Neural-network predictions for possibly hypothetical materials:

hafnium fluoride (HfF4) (I4_1/a) by ML-r²SCAN+U shifted to the HSE06 gap -> static index of refraction (electronic only) 1.60
RbCe3SnS7 (P6_3) by ML-r²SCAN shifted to the HSE06 gap -> static index of refraction (electronic only) 2.20
C6H8CaN6O8 (P-1) by ML-r²SCAN+rVV10 shifted to the HSE06 gap -> static index of refraction (electronic only) 1.68
BaPdO(SbO4) (C2/c) by ML-r²SCAN shifted to the HSE06 gap -> static index of refraction (electronic only) 2.95
C12H18Sr3N12O2S4 (P-1) by ML-r²SCAN+rVV10 shifted to the HSE06 gap -> static index of refraction (electronic only) 1.78
ScSbO4 (P2/c) by ML-r²SCAN shifted to the HSE06 gap -> static index of refraction (electronic only) 1.96
LaSeSb (Pnma) by ML-r²SCAN shifted to the HSE06 gap -> static index of refraction (electronic only) 3.82
KCeTe2 (R-3m) by ML-r²SCAN+rVV10 shifted to the HSE06 gap -> static index of refraction (electronic only) 2.26